Surrogate-model predictions

crystal & symmetry & system & theory & remark & result \\
\hline
rhombohedral Ba2Al6SiSb & R-3m, rhombohedral & - & ML-DFT (r2SCAN) & - & ratio of bulk modulus to shear modulus 1.77 \\
ScTiSnC & P63mc & - & ML-DFT (r2SCAN) & - & opaque-surface solar absorptance α_sol 46.1 % \\
Li2TeO3 & P21/c & - & ML-DFT (r2SCAN) & - & F_vib(600 K) -43 meV/atom \\
tetragonal Li2Y2Ge3O10 & I4/mmm, tetragonal & - & ML-DFT (r2SCAN) & - & dimensionless Fröhlich coupling strength for electrons 2.14 \\
trigonal ScGe3Zn2 & P-3m1, trigonal & - & ML-DFT (r2SCAN) & - & interconnect figure of merit ρλ 14.7 ×10⁻¹⁶ Ω m² \\
cubic Ce-Cu-Bi compound Ce3Cu3Bi4 & I-43d, cubic & - & ML-r2SCAN+rVV10 & - & saturation magnetic polarisation J_s 0.027 T \\
orthorhombic Mn3ZnB4 (manganese zinc boride) & Pmmm, orthorhombic & - & ML-DFT (r2SCAN) & - & cohesive energy of the solid 4.77 eV atom⁻¹ \\
tetragonal Mg-Mo-Ir-W compound Mg2MoIr10W3 & P4/mmm, tetragonal & - & ML-DFT (r2SCAN) & - & interband imaginary permittivity ε″ at 1.5 eV 37.6 \\
cubic RhNiGe (rhodium nickel germanide) & F-43m, cubic & - & ML-DFT (r2SCAN) & - & interband imaginary permittivity ε″ at 0.75 eV 20.4 \\
monoclinic BaSr3ReTc3O12 & C2/c, monoclinic & - & ML-r2SCAN with spin–orbit coupling & - & valence-band spin-splitting constant 0.0000 eV Å \\
V5Sr & P-62m & - & ML-DFT (r2SCAN) & - & ρ × λ (best axis) 13.9 ×10⁻¹⁶ Ω m² \\
cubic Hg3S2F2 & I2_13, cubic & - & ML-r2SCAN shifted to the HSE06 gap & - & α_dir(589 nm) 0.0 per μm \\
Cs4Rb3NaH8 & R-3m & - & ML-r2SCAN+rVV10 & - & DOS effective mass m*_DOS (holes) 1.45 m_e \\
rhombohedral Ca3Te2O9 & R-3c, rhombohedral & at 300 K & ML-DFT (r2SCAN) & - & % of heat-carrying phonon scattering from 4ph processes 18.1 \\
hexagonal Nb-Zn compound Nb8Zn & P-62m, hexagonal & - & ML-DFT (r2SCAN) & - & D(E_F) 1.01 per eV per atom \\
PaGeRuO6 & P42nm & - & ML-r2SCAN+U & - & energy separation to the next conduction band of the same spin 0.02 eV \\
orthorhombic Pd2MnSi (palladium manganese silicide) & Cmcm, orthorhombic & - & ML-DFT (r2SCAN) & - & second-order elastic constant C66 69.5 GPa \\
SiOBr2 & Pnna & - & ML-r2SCAN+rVV10 and r2SCAN & - & largest ω_LO among the polar modes 1025 cm⁻¹ \\
monoclinic Fe2SnSbTe4 & P2/m, monoclinic & - & ML-r2SCAN+rVV10 & - & interband imaginary permittivity ε″ at 0.75 eV 45.2 \\
Fr2CeBr4Cl2 & Fmmm & - & ML-r2SCAN+rVV10 & - & F_vib(200 K) -32.5 meV/atom \\
rhombohedral Ba2MgAu3Ge4 (barium magnesium gold germanide) & R3m, rhombohedral & - & ML-DFT (r2SCAN) & - & volume-specific absorption cross-section σ_abs/V of a small sphere in H₂O (700–1350 nm) 7.47 μm²/μm³ \\
orthorhombic SiTeO5 & Fddd, orthorhombic & - & ML-DFT (r2SCAN) & - & predicted E_g^dir (with SOC) 3.05 eV \\
tetragonal La-Zn-In-Mg compound La2Zn4In3Mg & P-4m2, tetragonal & - & ML-DFT (r2SCAN) & - & reflectivity at 633 nm 56.7 % \\
FrInCu2H4 & I222 & - & ML-r2SCAN+rVV10 shifted to the HSE06 gap & - & α_dir(589 nm) 0.0 per μm \\
monoclinic Na2Ra2(O2)3 & P2_1/c, monoclinic & - & ML-DFT (r2SCAN) & - & total magnetic moment per atom 0.000 μB per atom \\
ZnSb2F8 & C2/m & - & ML-r2SCAN+rVV10 and r2SCAN & - & valence-band Fröhlich constant 8.3 \\
monoclinic Y-Ag compound Y3Ag8 & C2/m, monoclinic & - & ML-DFT (r2SCAN) & - & reflectivity at 633 nm 57.7 % \\
tetragonal Ti-Ir-Al compound Ti2IrAl & P4/mmm, tetragonal & - & ML-DFT (r2SCAN) & probably metallic, and in good metals electrons carry most of the heat & glass limit of κ_lat 1.03 W/m·K \\
hexagonal Ba5Ta2O10 (barium tantalum oxide) & P6_3/mmc, hexagonal & (10-10)-oriented surface, from the bulk band edges & ML-hybrid DFT (HSE06) & - & conduction band minimum below the vacuum level -0.32 eV \\
junction between Ge and In0.0625Al0.0625Ga0.875As, (110) orientation, at the in-plane lattice constant of Ge & - & - & ML-HSE06 with spin–orbit coupling & - & predicted E_g(In0.0625Al0.0625Ga0.875As) 1.29 eV \\
SiSe2 & C2/c & (001) surface & ML-DFT (r2SCAN) & - & predicted surface bandgap E_g 2.09 eV \\
CoTeO3 & R-3 & - & ML-r2SCAN+U+rVV10 & - & predicted min. direct gap 2.89 eV \\